Surrogate-model predictions for known or invented materials (not first-principles results).

glassy In0.21Ge0.58As0.04Se0.17 / ML-r²SCAN+rVV10 (remark: a learned potential made the glass) / Young's modulus (Y): 59 GPa
AlAs0.6875P0.3125–In0.3125Ga0.6875As0.9375P0.0625 heterointerface, (001) orientation, at the in-plane lattice constant of GaAs / ML-HSE06 with spin–orbit coupling (remark: this method failed a lab check) / CBO (In0.3125Ga0.6875As0.9375P0.0625 relative to AlAs0.6875P0.3125): -0.21 eV
orthorhombic CaCoSiTe4(TeH) [P212121] / ML-r²SCAN+U (remark: without LO-TO splitting) / highest-frequency Γ mode without LO–TO splitting: 1501 cm^-1
Nd2O2Te(101) (I4/mmm) covered by Sr3Ti2O7(001) (I4/mmm) / ML-r²SCAN+rVV10 with HSE06 band edges (remark: 4f levels left out) / VBO (Sr3Ti2O7 relative to Nd2O2Te): -2.15 eV
Ia-3 La2O3(110) on C2/c ZrMo2O8(001) / ML-r²SCAN+rVV10 with HSE06 band edges / VBO (La2O3 relative to ZrMo2O8): 1.35 eV
trigonal Ni2SiTe4 [P3m1] / ML-r²SCAN+rVV10 / ΔH_f: -0.15 eV per atom
hexagonal Sc3IrAl3Si2 (21-30) surface [P-62m] / ML-DFT-PBEsol / surface energy γ: 1.74 J/m²
HfW2 on AlP(001) / ML-r²SCAN with HSE06 band edges (remark: this method failed a lab check) / Schottky barrier Φ_n: 0.50 eV
ScAl3C3(0001) (P63/mmc) covered by BiOI(001) (P4/nmm) / ML-r²SCAN+rVV10 with HSE06 band edges / VBO (BiOI relative to ScAl3C3): -2.77 eV
tetragonal Cs9TiV7Zn7F48 [P-4] / ML-DFT (r2SCAN) / m_h*: 45 mₑ
TiN(001) coating on Y2SiO5(001) / ML-r²SCAN+rVV10 (remark: this method failed a lab check) / W_sep: 1.10 J/m²
NaSr2AcTe4 [P2/m], (11-1) surface / ML-r²SCAN+rVV10 / surface energy γ: 0.45 J/m²